{"compound": "Cs4IrO4", "space_group": "C2/m", "method": "ML-DFT (r2SCAN)", "electron effective mass [m_e]": 11.6}
{"compound": "ordered Hg0.25Mg0.75Se", "space_group": "I-42m", "system": "temperature: 300", "method": "ML-DFT (r2SCAN)", "average LTC at room temperature excluding isotope scattering, from r2SCAN Boltzmann transport calculations [W/mK]": 2.71}